Q: What does ML-r2SCAN with HSE06 band edges give for Sc on Ba's site in Ba2LaTaO6 in P21/c (in the growth that favours it most) (remark: further charges may be stable)?
A: The formation energy with Fermi level in mid gap is 0.35 eV.

Q: What does ML-r2SCAN with HSE06 band edges give for Cl on O's site in GaGeO3 in P-31m (in the growth that favours it most) (remark: further charges may be stable)?
A: The formation energy with Fermi level in mid gap is 1.10 eV.